Properties predicted by machine learning for known or invented materials (not calculations)

amorphous Hf42Sr33Al21Ba4 oxide by ML-r2SCAN+rVV10 (remark: a learned potential made the glass) -> density ρ 6.3 g/cm3
orthorhombic ZrScO<sub>2</sub>N (Pnma) by ML-r2SCAN -> shear modulus 101 GPa
orthorhombic FeGdS<sub>3</sub>(100) (Pnma) by ML-r2SCAN -> ionization potential (IP) 5.9 eV
cubic CoGaMnSc<sub>2</sub>Er (Fm-3m) by ML-r2SCAN -> ΔE<sub>f</sub> -0.3 eV atom⁻¹
Mg4Os2O9 (C2/c) by ML-HSEsol -> predicted E<sub>gap</sub> 2.7 eV
tetragonal InPbLiO4 (P4_322, tetragonal) by ML-r2SCAN -> valence-band hole effective mass 4 mₑ
ruthenium (0001) bonded to X1 oxyorthosilicate-type lanthanum oxyorthosilicate (−101) by ML-r2SCAN+rVV10 with HSE06 band edges -> Schottky barrier height for electrons 2.8 eV
crystalline W3Cr on amorphous HfSiO4 with 4.5 O/nm² between them by ML-r2SCAN (remark: a learned potential made the glass) -> unrelaxed work of separation 1.5 J/m²
rhombohedral ordered Al<sub>1.5</sub>Ga<sub>0.5</sub>O<sub>3</sub> (R-3), O vacancy (V<sub>O</sub>) by ML-HSE06 (remark: further charges may be stable) -> (0/+) thermodynamic transition level above the valence band edge 3.9 eV
a-Hf<sub>0.7</sub>Si<sub>0.3</sub>O<sub>2</sub>/germanium gate stack by ML-r2SCAN with hybrid band edges (remark: a learned potential made the glass; this method failed a lab check) -> conduction band offset (insulator minus the semiconductor) 3.1 eV
triclinic cupric oxide(001) (P-1) by ML-RPBE -> OH adsorption energy (RPBE) 1.0 eV
cubic Os<sub>2</sub>Ir<sub>4</sub>Ti<sub>3</sub>Ta<sub>3</sub> (Fm-3m) by ML-r2SCAN -> incompressibility 280 GPa